Machine-learning estimates, not calculations

According to ML-r2SCAN+rVV10, Sr3P4(010) on a PbZrO3(011) substrate has an interfacial work of separation of 1.24 J m-2.

According to ML-r2SCAN+rVV10, Pm-3m ScPt3(100) on Fm-3m PbS(100) (remark: this method failed a lab check: work of separation) has an interfacial work of separation of 1.87 J m-2.

At the ML-r2SCAN+rVV10 level, Al(110) on an ilmenite-type CaSnO3(01-12) substrate (remark: this method failed a lab check: work of separation) shows an interfacial work of separation of 1.63 J m-2.

At the ML-r2SCAN+rVV10 level, Pt3Ge2(100) on a PtIn2(111) substrate shows an interfacial work of separation of 2.28 J m-2.